Estimates, from a fitted model

Columns: ML-estimated bandgap [electronvolts]; ML-estimated Young modulus [GPa]; ML-estimated bulk modulus [GPa]; ML-estimated highest phonon frequency [meV]; ML-estimated high-frequency permittivity
Pmn21 CuSbPbS1.13Se1.87 = 1.0 42.4 34.7 37 11.7
Pr2Lu2CrFeO9 = 2.1 193 166 87 4.58
CaFePdO4 = 1.2 162 145 80 6.2
AsO = 3.3 27.1 15.5 89 4.29
Pnnm In0.85S6Sm3Tl0.15 = 2.0 84 75 43 7.2
CsYS2 = 3.9 69 46.1 35 4.57
LiCu3Ti0.9P0.1Te4 = 1.3 42.8 35.8 45 8.1
Rb3MoRh3O9 = 1.6 72 62 99 4.69
Lu0.84Tb0.16VO4 = 3.7 144 141 110 3.98
Rb1.56Ni0.42Ti7.58O16 = 2.7 166 139 110 4.77
Li3PrAs2Se8 = 1.4 35.6 29.6 46 6.5
C3CdN3Na = 6.1 14.7 17.1 250 2.29
Ge0.94Ti0.02As0.025Bi0.025Te = 0.65 53 36.3 21 35.7
LiInGe2Se6 = 2.2 37.7 29.4 48 6.4
Sr3Ge(ScSe4)2 = 1.8 62 46.2 39 6.2
LiLaSnS4 = 2.5 54 43.1 50 5.8